Li2In2TeS3 [No. 5], at 300 K; ML-r²SCAN; isotopically pure lattice thermal conductivity 5 W/(m K)
Ag4FeSi2S7 [C2], at 300 K; ML-r²SCAN; isotopically pure lattice thermal conductivity 0.5 W/(m K)
AmBr2 [No. 160]; ML-r²SCAN+rVV10; mean lattice thermal conductivity with one isotope of each element at 300 K by the Boltzmann equation in r2SCAN 1.4 W/(m K)
LuBiSe3 [R3m], at 300 K; ML-r²SCAN+rVV10; isotopically pure lattice thermal conductivity 3.0 W/(m K)